Estimates for ideal, clean interfaces

{"compound": "I4/mmm Tb2O2Te(101) on I41/amd ScPO4(100)", "method": "estimated r²SCAN+rVV10", "W_sep [J m⁻²]": 0.91}
{"compound": "Ce(001)/MnP-type PtSi(210) interface", "method": "estimated r²SCAN+rVV10", "remark": "this method has passed no lab check, and failed one on pairs that react", "W_sep [J m⁻²]": 3.33}
{"compound": "NbGe2(0001) [P6222]/RbNdS2(0001) [R-3m]", "method": "estimated r²SCAN+rVV10", "remark": "this method failed a lab check: work of separation", "W_sep [J m⁻²]": 0.3}
{"compound": "Hf3Si2(110) [P4/mbm]/Sr2PdO3(001) [Immm]", "method": "estimated r²SCAN+rVV10", "remark": "this method failed a lab check: work of separation", "W_sep [J m⁻²]": 2.12}
{"compound": "LaMg2(110) [Fd-3m]/B6As(10-11) [R-3m]", "method": "estimated r²SCAN+rVV10", "remark": "this method failed a lab check: work of separation", "W_sep [J m⁻²]": 3.15}
{"compound": "NbRuSb(100) [F-43m]/BaZrN2(001) [P4/nmm]", "method": "estimated r²SCAN+rVV10", "W_sep [J m⁻²]": 1.76}
{"compound": "YP(100) [Fm-3m]/SrMoO4(001) [I41/a]", "method": "estimated r²SCAN+rVV10", "remark": "this method failed a lab check: work of separation", "W_sep [J m⁻²]": 1.08}
{"compound": "Fm-3m Ni(111) on Cmcm HfGe2(021)", "method": "estimated r²SCAN+rVV10", "W_sep [J m⁻²]": 3}
{"compound": "ZrSe3(101) [P21/m]/LaCuO2(01-12) [R-3m]", "method": "estimated r²SCAN+rVV10", "W_sep [J m⁻²]": 0.56}
{"compound": "P-31c Ti3O(10-10) on Pm-3m FeNi3(100)", "method": "estimated r²SCAN+rVV10", "W_sep [J m⁻²]": 4.77}
{"compound": "P6/mmm YGa2(11-20) on Fd-3m Bi2Ru2O7(111)", "method": "estimated r²SCAN+rVV10", "W_sep [J m⁻²]": 2.78}
{"compound": "TaN(100) [Fm-3m]/CdSiAs2(101) [I-42d]", "method": "estimated r²SCAN+rVV10", "remark": "this method failed a lab check: work of separation", "W_sep [J m⁻²]": 0.62}